# Approximate values from a learned model for possibly hypothetical materials

Calculations on tetragonal AgCo7SiY14Zr23 in I4/mmm with ML-r2SCAN (remark: probably metallic, and in good metals electrons carry most of the heat) yield an amorphous limit of the lattice thermal conductivity of 0.62 W/(m·K).
Calculations on tetragonal YZr2Ni3 intermetallic in P4/mmm with ML-r2SCAN (remark: probably metallic, and in good metals electrons carry most of the heat) yield an amorphous limit of the lattice thermal conductivity of 0.79 W/(m·K).
With ML-r2SCAN+rVV10, we obtain for triclinic C4H6NaN3O3S in P-1 an amorphous limit of the lattice thermal conductivity of 1.1 W/(m·K).
Calculations on triclinic Ga6WI10 (gallium tungsten iodide) in P-1 with ML-r2SCAN+rVV10 yield an amorphous limit of the lattice thermal conductivity of 0.24 W/(m·K).
With ML-r2SCAN, we obtain for monoclinic Fe3NiO4 (iron nickel oxide) in Pm (remark: probably metallic, and in good metals electrons carry most of the heat) an amorphous limit of the lattice thermal conductivity of 1.5 W/(m·K).
With ML-r2SCAN, we obtain for orthorhombic TbIrSi2 (terbium iridium silicide) in Immm (remark: probably metallic, and in good metals electrons carry most of the heat) an amorphous limit of the lattice thermal conductivity of 0.9 W/(m·K).
With ML-r2SCAN, we obtain for orthorhombic Pt4W3Mo intermetallic in Pmmm (remark: probably metallic, and in good metals electrons carry most of the heat) an amorphous limit of the lattice thermal conductivity of 1.0 W/(m·K).
Calculations on monoclinic AsCuOSr2 in P21/m with ML-r2SCAN+rVV10 yield an amorphous limit of the lattice thermal conductivity of 0.74 W/(m·K).